Estimated by a model fitted to DFT

{"formula": "zinc selenide", "case": "nickel–fluorine defect pair (Ni_i–F_i)", "xc": "estimated HSE06", "pair binding energy (F_i (q = -1) + Ni_i (q = 0) -> (F_i–Ni_i) (q = -1), energy released on pairing) [eV]": 0.26}
{"formula": "gallium nitride", "case": "lithium–hydrogen defect pair (Li_i–H_i)", "xc": "surrogate HSE06", "pair binding energy (H_i (q = -1) + Li_i (q = +1) -> (H_i–Li_i) (q = 0), energy released on pairing) [eV]": 1.02}
{"formula": "indium phosphide", "case": "nitrogen–gallium defect pair (N_i–Ga_P)", "xc": "ML-HSE06", "pair binding energy (Ga_P (q = +2) + N_i (q = +1) -> (Ga_P–N_i) (q = +3), energy released on pairing) [eV]": 1.05}
{"formula": "β-Ga2O3", "sg": "C2/m", "case": "Na on Ga's site next to interstitial N", "xc": "ML-predicted HSE06", "pair binding energy (Na_Ga (q = -2) + N_i (q = +2) -> (Na_Ga–N_i) (q = 0), energy released on pairing) [eV]": 2.41}
{"formula": "gallium phosphide", "case": "beryllium–aluminum defect pair (Be_Ga–Al_Ga)", "xc": "surrogate HSE06", "pair binding energy (Al_Ga (q = 0) + Be_Ga (q = -1) -> (Al_Ga–Be_Ga) (q = -1), energy released on pairing) [eV]": 0.01}
{"formula": "monoclinic zirconia", "case": "sodium–carbon defect pair (Na_Zr–C_O)", "xc": "estimated HSE06", "pair binding energy (C_O (q = +1) + Na_Zr (q = -3) -> (C_O–Na_Zr) (q = -2), energy released on pairing) [eV]": 1.33}
{"formula": "HfZrO4", "sg": "Pc", "case": "vacancy of Zr next to interstitial F, an ordered alloy", "xc": "ML-estimated HSE06", "pair binding energy (Fermi energy at mid-gap, energy released on pairing) [eV]": 0.33}
{"formula": "4H-silicon carbide", "case": "hydrogen–barium defect pair (H_i–Ba_C)", "xc": "ML-HSE06", "pair binding energy (neutral pair from neutral constituents, energy released on pairing) [eV]": 2.68}